Machine-learning estimates, not calculations

[ML-predicted r²SCAN] lithium tantalate [R3c], diffusion of interstitial Ru, rhombohedral, q = +1: migration barrier = 1.88 eV